# Predictions of a model fitted to DFT for possibly hypothetical materials

compound	symmetry	method	ωp [eV]
Ru2NbPt9	P4/mnc	ML-r2SCAN meta-GGA	3.72